Values estimated by a neural network.

Q: What does ML-r²SCAN with HSE06's shift give for non-crystalline silicon lanthanum oxynitride (La/(Si+La) = 0.07, N/(N+O) = 0.47) (remark: a learned potential made the glass; this method failed a lab check)?
A: The estimated Tauc bandgap E_g is 5.06 eV.

Task: estimate the ML-r2SCAN meta-GGA result for CsSrZrTaO₆ (#156) (remark: without LO-TO splitting).
Answer: highest Γ-point phonon frequency 870 1/cm

Q: What does ML-r2SCAN meta-GGA give for copper containing dissolved thallium at 500 kelvin?
A: The Gibbs energy of GB segregation is -0.75 eV.

Task: estimate the ML-r2SCAN meta-GGA result for a (100)-oriented GaHfSbO₆ surface (#102).
Answer: γ_surf 1.37 J/m2

Q: What does ML-r²SCAN+rVV10 give for a Co (0001)/anti-anatase-type Mo₂N (001) stack (remark: this method failed a lab check)?
A: The reversible work per unit area to separate the interface into two free surfaces is 3.66 J/m2.

Q: What does an ML model of the study of a defect (r²SCAN+rVV10, against HSE06's band edges) give for Ni on Sb's site in Sb8Te9S3 (P622) (remark: further charges may be stable)?
A: The energy of formation of the defect with the Fermi energy at the gap centre, in the growth limit that favours it is 1.00 eV.

Q: What does ML-r²SCAN+D3 give for non-crystalline Ge₀.₁₇Si₀.₃₂S₀.₅₁ (remark: a learned potential made the glass)?
A: The estimated band gap E_g excluding band-tail states is 2.04 eV.

Task: estimate the ML-r2SCAN meta-GGA result for amorphous Si65La23Ca12 oxide (remark: a learned potential made the glass).
Answer: ΔE_f -3.17 eV/atom

Task: estimate the ML-r²SCAN+rVV10 result for non-crystalline hafnium zirconium aluminum oxynitride (Zr/(Hf+Zr+Al) = 0.39, Al/(Hf+Zr+Al) = 0.21, N/(N+O) = 0.11) (remark: a learned potential made the glass).
Answer: Young's modulus (Y) 150 GPa

Q: What does ML-r²SCAN+rVV10 with HSE06 band edges give for a B_Sb center in boron antimonide (#216) (remark: further charges may be stable)?
A: The charge-state transition level (0/−1) referenced to the VBM is 0.11 eV.

Task: estimate the ML-r2SCAN meta-GGA result for Pr₁₇Dy₆GaO₃₆ (#1) (remark: 4f levels left out).
Answer: estimated bandgap 4.28 eV

Task: estimate the ML-HSE06 hybrid DFT result for Ba₆Bi₂SbP (#14).
Answer: ion-clamped dielectric constant 8.1

Task: estimate the ML-r2SCAN meta-GGA result for non-crystalline Si₀.₀₇B₀.₇₃P₀.₂ (remark: a learned potential made the glass).
Answer: density 4.35 g/cm³

Task: estimate the ML-r2SCAN meta-GGA result for Gd₇Ti₅O₂₀ (#26).
Answer: m_h 19.9 mₑ

Q: What does ML-r2SCAN meta-GGA give for TlYMo₂O₈ (#2)?
A: The formation enthalpy is -2.44 eV/atom.

Task: estimate the ML-HSE06 hybrid DFT result for Tb₂ZnB₈O₁₆ (#14) (remark: 4f levels left out).
Answer: estimated bandgap 7.21 eV

Q: What does ML-HSE06 + spin-orbit coupling give for the GaAs/GaAs₁₋ₓPₓ (x = 0.5625) heterojunction, pseudomorphic on In₀.₉₃₇₅Ga₀.₀₆₂₅P(001) (remark: this method failed a lab check)?
A: The conduction band discontinuity ΔE_c (positive if higher in the second layer) is 0.25 eV.

Task: estimate the ML-r²SCAN+rVV10 result for the (31-1) surface of LiVS2 (C2/m) (from the bulk band edges).
Answer: ionization energy 4.81 eV

Q: What does ML-r²SCAN with HSE06 band edges give for ErAu/Si (111) (remark: this method failed a lab check; 4f levels left out)?
A: The E_c − E_F at the interface is 0.29 eV.

Task: estimate the ML model of a dielectric-dependent hybrid + spin-orbit coupling result for the BaₓSr₁₋ₓTiO₃ (x = 0.5)/KTaₓNb₁₋ₓO₃ (x = 0.5) heterojunction, pseudomorphic on PbZr₀.₇₅Ti₀.₂₅O₃(001) (remark: this method failed a lab check).
Answer: conduction band discontinuity ΔE_c (positive if higher in the second layer) -0.23 eV

Task: estimate the ML-r²SCAN+rVV10 with HSE06 band edges result for monolayer MoSSe (S side down) on ZrSiTe (remark: this method failed a lab check).
Answer: E_c − E_F at the interface 0.63 eV

Task: estimate the ML-HSE06 + spin-orbit coupling result for the In₀.₁₂₅Ga₀.₈₇₅As₀.₀₆₂₅Sb₀.₉₃₇₅/In₀.₀₆₂₅Al₀.₉₃₇₅As₀.₁₂₅Sb₀.₈₇₅ heterojunction, pseudomorphic on In₀.₆₂₅Al₀.₃₇₅As(001) (remark: this method failed a lab check).
Answer: valence band discontinuity ΔE_v (positive if higher in the first layer) 0.50 eV

Q: What does ML-r²SCAN+rVV10 give for amorphous Sr54Na35Si11 oxide (remark: a learned potential made the glass)?
A: The energy of formation is -2.68 eV/atom.

Task: estimate the ML-r2SCAN meta-GGA result for a (001)-oriented Sc₂Cu₃ surface (#129).
Answer: ΔE_F* (r2SCAN) -2.59 eV

Task: estimate the ML-HSE06 hybrid DFT result for CsBaTcF₆ (#15).
Answer: estimated bandgap 2.87 eV

Task: estimate the ML-r²SCAN on a learned potential's paths result for migration of the sulfur vacancy in vasilite (Pd₁₆S₇) (path: the easiest).
Answer: E_m 0.91 eV

Task: estimate the ML-r²SCAN+U result for Fr6Mn2Cu3Hg9O20 (P212121) (remark: without LO-TO splitting).
Answer: highest Γ-point phonon frequency 779 1/cm

Task: estimate the ML-r2SCAN meta-GGA result for Na₂SrCd₅SnTe₈S (#121).
Answer: estimated bandgap 1.17 eV

Task: estimate the ML-r²SCAN+rVV10 with HSE06 band edges result for Pnma Co2Si(100) on F-43m CdTe(100) (remark: this method failed a lab check).
Answer: E_c − E_F at the interface 0.47 eV

Task: estimate the ML-r2SCAN meta-GGA result for copper containing dissolved cadmium at 650 kelvin.
Answer: Gibbs energy of GB segregation -0.50 eV

Task: estimate the ML-r²SCAN+rVV10 result for non-crystalline silicon aluminum yttrium oxynitride (Al/(Si+Al+Y) = 0.41, Y/(Si+Al+Y) = 0.06, N/(N+O) = 0.28) (remark: a learned potential made the glass).
Answer: density 3.01 g/cm³

Q: What does ML-r²SCAN+rVV10 with HSE06 band edges give for rhombohedral CaGa₂As₂ (112̄0) with a cubic Pt (110) overlayer (remark: this method failed a lab check)?
A: The E_c − E_F at the interface is 0.82 eV.